Machine-learning estimates for materials that may not exist (not calculations).

Formula; Theory; Remark; Mean bond distance [angstrom]
amorphous B48Si44Al8 oxynitride with 56% N; ML-r2SCAN+rVV10; a learned potential made the glass; 1.597